A fitted model's guesses:

In0.5Al0.125Ga0.375As/GaAs0.125Sb0.875 on InP(001) / ML-HSE06 + spin-orbit coupling / estimated second layer's gap: 0.65 eV
interface of Al0.5625Ga0.4375As0.9375P0.0625 with Al0.375Ga0.625As0.875Sb0.125 on a (001) GaAs substrate / ML-HSE06 + spin-orbit coupling / estimated second layer's gap: 1.57 eV
interface of InxAl1−xAs (x = 0.4375) with CdxMg1−xS (x = 0.8125) on a (001) GaAs0.3125P0.6875 substrate / ML-HSE06 + spin-orbit coupling / estimated second layer's gap: 2.32 eV
interface of Cd0.9375Mg0.0625S0.125Te0.875 with HgxMg1−xTe (x = 0.5) on a (110) CdTe substrate / ML-HSE06 + spin-orbit coupling / estimated second layer's gap: 1.16 eV